Calculated results with some random noise added

approximate HSE predicts that a S–Cu defect pair (S_O–Cu_Zn) in zinc oxide (remark: Cu_Zn–S_O can rearrange into a lower defect) has a charge-state transition level (+2/+1) referenced to the VBM of 0.33 eV. approximate HSE predicts that a Mg–Mg defect pair (Mg_Hf–Mg_Hf) in monoclinic hafnia (remark: Mg_Hf–Mg_Hf(-4) may not be converged) has an E_b (> 0 is attractive) for (Mg_Hf-Mg_Hf)′′′′ from Mg_Hf′′ + Mg_Hf′′ of -0.27 eV. approximate HSE gives a vacancy–F defect pair (v_O–F_O) in magnesium oxide a charge-state transition level (+2/+1) referenced to the VBM of 2.96 eV. approximate r²SCAN predicts that Li migration by the interstitial mechanism in Ga2O3 (C2/m) (β-phase, charge +1) has a migration barrier along [0 1 0] of 0.24 eV. approximate HSE gives an O–Ga defect pair (O_i–Ga_Ge) in germanium an E_b (> 0 is attractive) for E_F = E_v + E_g/2 of 0.27 eV. approximate HSE gives a vacancy–Ca defect pair (v_N–Ca_Al) in aluminum nitride a charge-state transition level (+2/+1) under the CBM of 4.5 eV. approximate r²SCAN gives Sn migration by the interstitial mechanism in ZrO2 (P21/c) (monoclinic, charge 0) a migration barrier along [1 0 1] of 2.28 eV. approximate HSE predicts that an O–O defect pair (O_N–O_N) in c-boron nitride has an E_b (> 0 is attractive) for (O_N-O_N)^{×} from O_N′ + O_N^{•} of 2.16 eV.